Estimated by a model fitted to DFT

Interstitial F next to interstitial N in monoclinic HfO2 was studied in ML-estimated HSE06, where its complex binding energy for total charge +2 equals 1.42 eV.

Within ML-HSE06, the Cl_O-V_Ge pair in rutile GeO2 is found to have a binding energy (positive if they attract) (Fermi level at the valence band's top) of 2.33 eV.

Within ML-predicted HSE06, C on Ga's site next to interstitial K in wurtzite GaN is found to have a reaction energy gain for C_Ga(+1) + K_i(+1) + 2 e⁻ → C_Ga–K_i(0) of 1.05 eV.

Within ML-estimated HSE06, the nearest-neighbour configuration of Sb on the Si sublattice and the Co_i defect in diamond cubic Si is found to have a neutral complex dissociation energy of 0.06 eV.

Within ML-predicted HSE06, Hf occupying one Al site with the Zn-on-Al substitution as its nearest neighbour in θ-Al2O3 is found to have a stabilization energy of the pair in Hf_Al(+1) + Zn_Al(-1) → Hf_Al–Zn_Al(0) of 0.68 eV.

Within estimated HSE06, Zr substituting for In as a nearest neighbour of one As atom in place of a host In atom in bixbyite In2O3 in Ia-3 is found to have an equilibrium binding energy at the host's own trapped hole's level of -0.44 eV.

Within estimated HSE06, the nearest-neighbour configuration of the Sc_Si substitutional defect and substitutional In on the Si site in β-Si3N4 is found to have a binding energy associated with In_Si(+1) + Sc_Si(0) → In_Si–Sc_Si(+1) of 0.42 eV.

C on O's site next to interstitial Li in α-quartz SiO2 was studied in ML-estimated HSE06, where its fixed-charge binding energy (q = +3) equals -1.64 eV.

The 1NN complex of a single Be atom replacing Si with Al substituting for C in 3C-SiC was studied in ML-HSE06, where its energy lowering upon pairing, Al_C(+2) + Be_Si(0) + h⁺ → Al_C–Be_Si(+3) equals 3.06 eV.

Within ML-HSE06, Sn at a site normally held by Al next to substitutional Sc on the Al site in w-AlN is found to have a defect-pair binding energy for Sc_Al(0) + Sn_Al(+1) → Sc_Al–Sn_Al(+1) of -0.02 eV.

Within ML-estimated HSE06, Sn on Ga's site next to interstitial Li in monoclinic Ga2O3 is found to have a binding energy of the pair in charge state 0 of -0.27 eV.

Within ML-predicted HSE06, Cl at an interstitial site and the S_O substitutional defect on neighbouring sites in hafnon (HfSiO4) is found to have a binding energy for all-neutral constituents of 0.72 eV.

Within estimated HSE06, the V_Ga defect as a nearest neighbour of the Fe-on-Ga substitution in zinc-blende GaSb is found to have a binding energy (positive if they attract) (Fe_Ga(-1) + v_Ga(-2) → Fe_Ga–v_Ga(-3)) of -0.27 eV.

Within estimated HSE06, one Ti atom in place of a host Mg atom as a nearest neighbour of I on the O sublattice in rock-salt MgO is found to have a binding energy (positive if they attract) (I_O(+1) + Ti_Mg(+1) → I_O–Ti_Mg(+2)) of -0.04 eV.

The O_i defect with Li at an interstitial site as its nearest neighbour in diamond-cubic Ge in Fd-3m was studied in estimated HSE06, where its binding energy of the complex formed via Li_i(+1) + O_i(0) → Li_i–O_i(+1) equals 0.38 eV.

Within ML-estimated HSE06, one Al atom in place of a host Zr atom and the I_O substitutional defect on neighbouring sites in monoclinic ZrO2 is found to have a binding energy (attraction positive) for Al_Zr(0) + I_O(+2) → Al_Zr–I_O(+2) of 2.27 eV.

Within ML-HSE06, a single Ge atom replacing Hf in the first coordination shell of Ti at a site normally held by Hf in Hf0.5Zr0.5O2 in hafnia's polar orthorhombic form, with Hf and Zr in alternate (001) planes is found to have a binding energy, neutral complex from neutral partners of 0.23 eV.

The S_O-V_Al complex in rhombohedral LaAlO3 was studied in ML-predicted HSE06, where its complex binding energy, S_O(+2) + v_Al(0) → S_O–v_Al(+2) equals 5.41 eV.

The 1NN complex of Cu at an interstitial site with one Li atom in place of a host Ga atom in zinc-blende GaP in F-43m was studied in ML-predicted HSE06, where its Fermi-level-dependent binding energy at the valence band's top equals 0.93 eV.

Substitutional Y on the Ga site next to the Sr_Ga substitutional defect in zinc-blende GaAs was studied in ML-HSE06, where its fixed-charge binding energy for Sr_Ga(0) + Y_Ga(0) → Sr_Ga–Y_Ga(0) equals 0.03 eV.

The nearest-neighbour configuration of Y at a site normally held by O and one Ga atom in place of a host Y atom in cubic Y2O3 in Ia-3 was studied in surrogate HSE06, where its fixed-charge binding energy for Ga_Y(-1) + Y_O(-1) → Ga_Y–Y_O(-2) equals 2.09 eV.

The N interstitial and one Cd atom in place of a host W atom on neighbouring sites in 2H-WSe2 was studied in surrogate HSE06, where its binding energy at E_F = the valence band's top equals 1.15 eV.

Within estimated HSE06, C at an As site beside Ba substituting for Ga in CuAu-I ordered InGaAs2 (an ordered alloy) is found to have a binding energy at E_F = the valence band's top of 0.85 eV.

Ta on the In sublattice as a nearest neighbour of the F_i defect in zinc-blende InP was studied in estimated HSE06, where its binding energy for all-neutral constituents equals 1.54 eV.

Li substituting for In and S at a site normally held by O on neighbouring sites in crystalline InGaZnO4, with Ga and Zn ordered in rows was studied in surrogate HSE06, where its binding energy associated with Li_In(0) + S_O(+4) → Li_In–S_O(+4) equals 4.37 eV.